The numbers that follow are not calculations or measurements: all are machine-learned estimates of what the specified method would give. Some random noise has been added.

For the interface between Ag (111) and Sr-terminated orthorhombic perovskite-structured SrHfO3 (010) containing 8.5 Cl atoms per square nanometre (remark: not checked against measurements), the work of separation expected from surrogate r2SCAN meta-GGA is about 0.7 J m-2.
Using surrogate r2SCAN meta-GGA, we find that the relaxed work of separation for the Sn (100)/TiSi2 (001) (C49 type) boundary decorated with H at 12.7 atoms per nm² (remark: not checked against measurements) is 0.4 J m-2.
If surrogate r2SCAN meta-GGA is used for CrB-structured NbB (111) coated with Nb (110), with F at a dose of 2.4e14 cm^-2 at the boundary (remark: not checked against measurements), the resulting impurity-modified work of separation is about 3.5 J m-2.
For the relaxed work of separation (impurity left on the energetically preferred surface) for the Ni (111)/TaN (001) (rock salt type) junction incorporating S at 0.17 monolayer coverage (remark: this method has passed no lab check, and failed one on pairs that react), the surrogate r2SCAN+rVV10 value is 2.3 J m-2.
Surrogate r2SCAN meta-GGA | an interface holding 2.5 S atoms per square nanometre between Ag (111) and MnP-structured NiGe (111) (remark: not checked against measurements) | relaxed film-substrate work of separation | about 0.8 J m-2
Modelling Cu (001) on litharge-structured SnO (001) with Al at a dose of 3.5e14 cm^-2 between them (remark: not checked against measurements) with surrogate r2SCAN meta-GGA, one finds that the relaxed separation energy per unit area is 0.8 J m-2.
We consider In (101) in contact with cubic perovskite-structured SrMoO3 (110) across an interface containing 1.1e15 Cr atoms per square centimetre (remark: not checked against measurements), for which the surrogate r2SCAN meta-GGA relaxed separation energy per unit area is 2.1 J m-2.
Surrogate r2SCAN+rVV10 relaxed work of adhesion for TaN-terminated ε-Fe2N-structured Ta2N (10-11) coated with W (110), with 0.55 ML of C at the boundary (remark: this method has passed no lab check, and failed one on pairs that react): about 3.67 J m-2.
If surrogate r2SCAN+rVV10 is used for Au (111) deposited over 1 ML of C on rock salt-structured TiN (001) (remark: this method has passed no lab check, and failed one on pairs that react), the resulting work of separation (relaxed separated slabs minus the joined interface, per unit area, with the impurity on its preferred side) is 0.4 J m-2.
[surrogate r2SCAN meta-GGA] The relaxed film-substrate work of separation for an interface holding an amount of Si equivalent to 0.44 ML between Pd (111) and CrB-structured VB (111) (remark: not checked against measurements) is about 2.5 J m-2.
For In (101) in contact with B-type pentoxide-structured Ta2O5 (111) across an interface containing B at 3.0 atoms per nm² (remark: not checked against measurements), we find the surrogate r2SCAN meta-GGA relaxed adhesion energy (work per area to split the interface, minimized over which surface keeps the impurity) to be 0.2 J m-2.
In this work, the work of separation (relaxed separated slabs minus the joined interface, per unit area, with the impurity on its preferred side) for Ir (111) on ZrO2 (101) (tetragonal zirconia type) with N impurities at 6.6e14 cm⁻² between them (remark: this method failed a lab check: a work of adhesion's change between two substrates) at the surrogate r2SCAN+rVV10 level is 0.9 J m-2.
Within the surrogate r2SCAN+rVV10 approximation, the relaxed separation energy per unit area for the Pb (111)/molybdenum disilicide-structured MoSi2 (001) boundary decorated with 12.7 H atoms per square nanometre (remark: this method has passed no lab check, and failed one on pairs that react) takes the value 0.57 J m-2.
Turning to the Os (0001)-on-B-terminated aluminium diboride-structured NbB2 (0001) interface carrying C at a coverage of 1/3 ML (remark: not checked against measurements), the surrogate r2SCAN meta-GGA work of separation (relaxed, with the impurity staying on whichever surface gives the lower energy) amounts to 2.31 J m-2.
We report the surrogate r2SCAN+rVV10 work of separation (relaxed separated slabs minus the joined interface, per unit area, with the impurity on its preferred side) for the Cr (110)/Zr-terminated 211 MAX-structured Zr2SnC (0001) boundary decorated with 4.1 atoms of Si per square nanometre (remark: this method has passed no lab check, and failed one on pairs that react) as 3.6 J m-2.
For the Cr (110)/X2 oxyorthosilicate-structured Y2SiO5 (001) interface after the addition of Al at 0.17 monolayer coverage (remark: not checked against measurements), the interfacial work of separation expected from surrogate r2SCAN meta-GGA is 1.8 J m-2.
Within the surrogate r2SCAN meta-GGA approximation, the relaxed interfacial work of separation for the Al3Sc (111)/CrB-structured NbB (010) stack with B at 0.88 monolayer coverage between the layers (remark: not checked against measurements) takes the value 3.78 J m-2.
Using surrogate r2SCAN+rVV10, we find that the relaxed work of separation for the Cd (0001)-on-FeSi-structured RhSi (001) interface carrying 0.80 ML of O (remark: this method has passed no lab check, and failed one on pairs that react) is 0.83 J m-2.
